At the ML-r2SCAN+rVV10 level, the NiSi2(110)/monolayer HfS2 junction shows a unrelaxed work of separation of 0.36 J/m².
According to ML-r2SCAN with HSE06 band edges, a chlorine-for-oxygen substitution in SrAu2O4 [I41/a, no. 88] (remark: further charges may be stable) has a transition level above valence band (+1/0) of 2.49 eV.
According to ML-HSE06 + spin-orbit coupling, the InxAl1−xAs (x = 0.5625)/GaAs1−xPx (x = 0.6875) heterojunction on InP(110) (remark: this method failed a lab check) has an electron barrier from the first layer into the second of -0.21 eV.
According to ML-r2SCAN+rVV10 with HSE06 band edges, monolayer WSSe (S side down) on NiTe2 (remark: this method failed a lab check) has an electron barrier of 0.64 eV.
According to ML-r2SCAN+rVV10, Ba6Se5S [C2/m, no. 12] has a mean electron mass of 0.42 electron masses.
According to ML-r2SCAN+U, NiPtTiO6 [P42nm, no. 102] has a hole mass of 2.98 m_e.
According to ML-r2SCAN+rVV10 with HSE06 band edges, Cmcm BaPd(010) on Pm-3m BaZrO3(100) (remark: this method failed a lab check) has an electron barrier of 0.42 eV.
At the ML-r2SCAN+rVV10 level, monolayer PtSe2 on Sb(01-12) shows a unrelaxed work of separation of 0.39 J/m².